Estimates, from a fitted model

Columns: ML-estimated band-gap energy [eV]; ML-estimated volume per atom [Å^3]; ML-estimated static dielectric constant; ML-estimated bulk modulus B [GPa]; ML-estimated Debye temperature Θ_D [K]
Ba2SrWO6 is 3.65 15.76 23.1 112 300
Gd0.8Sc1.2Se3 is 1.19 24.0 21.4 68 260
hexagonal Er2.95Dy0.05Mg0.5SiS7 [P63, no. 173] is 2.71 20.5 15.1 76 300
CeO0.4F0.6BiS2 is 0.73 21.9 50 72 230
Rb2TiCu2S0.16Se3.84 is 1.79 25.4 9.6 29.9 210
I3KO13Ta2 is 3.85 16.05 22.2 35.5 250
CrSnTe3 [R-3] is 0.20 28.9 18.7 33.1 180
Hf(WSe4)2 is 1.02 26.5 12.7 23.9 160